ML estimates (not calculations).

crystal & method & remark & total dielectric constant (electronic + ionic) \\
\hline
amorphous Nb58In13Te29 & ML-DFT-r2SCAN & a learned potential made the glass & 20.4 \\
a-Mg$_{0.81}$Al$_{0.19}$O$_{1.1}$ & ML-DFT-r2SCAN & a learned potential made the glass & 9.6 \\
a-Mg$_{0.35}$Zn$_{0.03}$Se$_{0.62}$ & ML-DFT-r2SCAN & a learned potential made the glass & 11.2 \\
a-Ni$_{0.39}$C$_{0.61}$ (density 2.487 g/cm³) & ML-DFT-r2SCAN & a learned potential made the glass & 15.4 \\
amorphous hafnium yttrium silicon oxynitride (Y/(Hf+Y+Si) = 0.36, Si/(Hf+Y+Si) = 0.06, N/(N+O) = 0.55) & ML-DFT-r2SCAN & a learned potential made the glass & 22.4 \\
a-Y$_{0.83}$Al$_{0.17}$O$_{1.5}$ & ML-DFT-r2SCAN & a learned potential made the glass & 17.0 \\
amorphous Ge36As4Se60 & ML-DFT-r2SCAN & a learned potential made the glass & 11.4 \\
a-Zr$_{0.85}$Si$_{0.15}$O$_2$ & ML-DFT-r2SCAN & a learned potential made the glass & 20.2 \\
amorphous aluminum tin barium oxynitride (Sn/(Al+Sn+Ba) = 0.18, Ba/(Al+Sn+Ba) = 0.11, N/(N+O) = 0.5) & ML-DFT-r2SCAN & a learned potential made the glass & 12.1 \\
a-In$_{0.13}$Te$_{0.57}$Se$_{0.3}$ & ML-DFT-r2SCAN & a learned potential made the glass & 29.8 \\
a-La$_{0.59}$Lu$_{0.26}$Si$_{0.15}$O$_{1.58}$ & ML-DFT-r2SCAN & a learned potential made the glass & 19.8 \\
a-Ta$_{0.76}$W$_{0.18}$Ti$_{0.06}$O$_{2.56}$ & ML-DFT-r2SCAN & a learned potential made the glass & 18.2 \\
amorphous Hf53Si28Al19 oxide & ML-DFT-r2SCAN & a learned potential made the glass & 11.6 \\
a-Ga$_{0.46}$Ge$_{0.32}$Zn$_{0.22}$O$_{1.55}$ & ML-DFT-r2SCAN & a learned potential made the glass & 10.5 \\
a-As$_{0.14}$Sb$_{0.5}$Se$_{0.17}$S$_{0.19}$ & ML-DFT-r2SCAN & a learned potential made the glass & 30.8 \\
a-W$_{0.63}$Ge$_{0.37}$O$_{2.63}$ & ML-DFT-r2SCAN & a learned potential made the glass & 8.4 \\
a-In$_{0.6}$Si$_{0.36}$Mg$_{0.04}$O$_{1.66}$ & ML-DFT-r2SCAN & a learned potential made the glass & 11.0 \\
a-B$_{0.46}$Ge$_{0.27}$Si$_{0.22}$Y$_{0.05}$O$_{1.74}$ & ML-DFT-r2SCAN & a learned potential made the glass & 4.79 \\
a-Sn$_{0.44}$Zn$_{0.33}$Ga$_{0.23}$O$_{1.56}$ & ML-DFT-r2SCAN & a learned potential made the glass & 14.0 \\
amorphous Hf54C37H9 at 2.543 g/cm³ & ML-DFT-r2SCAN & a learned potential made the glass & 16.3 \\
a-Ti$_{0.59}$Al$_{0.41}$O$_{1.79}$ & ML-DFT-r2SCAN & a learned potential made the glass & 19.6 \\
a-Pb$_{0.74}$Hf$_{0.26}$O$_{1.26}$ & ML-DFT-r2SCAN & a learned potential made the glass & 20.8 \\
a-In$_{0.03}$Te$_{0.54}$S$_{0.43}$ & ML-DFT-r2SCAN & a learned potential made the glass & 25.3 \\
amorphous Ga49Sn33Sb18 oxide & ML-DFT-r2SCAN & a learned potential made the glass & 13.3 \\